# Properties predicted by machine learning for possibly hypothetical materials (not calculations)

the BaTiO3/K0.5Na0.5Ta0.5Sb0.5O3 heterojunction, (001) orientation, at the in-plane lattice constant of GdScO3 was studied in an ML model of a dielectric-dependent hybrid + spin-orbit coupling (remark: this method failed a lab check), where its hole barrier from the first layer into the second equals 0.8 eV.
A germanium dopant on a bismuth site in half-Heusler DyPdBi was studied in ML-r2SCAN with HSE06 band edges (remark: further charges may be stable; 4f levels left out), where its transition level above valence band (0/-1) equals 0.0 eV.
a TaS2(0001) (P63/mmc)/Zn3Mo2O9(001) (P21/m) Schottky contact was studied in ML-r2SCAN+rVV10 with HSE06 band edges (remark: this method failed a lab check), where its electron barrier equals 3.1 eV.
Within ML-r²SCAN, NaAg2S2 in C2/m is found to have a formation energy of -0.4 eV per atom.
Within ML-r²SCAN, SrCaCrGeO6 in P-1, triclinic is found to have a shear modulus of 103 GPa.
Within ML-r2SCAN+rVV10, Cs2RbBi2Ta3O12 in Cm, monoclinic is found to have an electron effective mass of 0.9 electron masses.
Within ML-RPBE, the (10-10) surface plane of Nb3AsSe3 in P63/m, hexagonal is found to have an adsorption energy of N by RPBE of -0.9 eV.
Within ML-r2SCAN+rVV10 with HSE06 band edges, an Au(111) (Fm-3m)/BaAu2P4(001) (Fddd) Schottky contact (remark: this method failed a lab check) is found to have an electron barrier of 0.5 eV.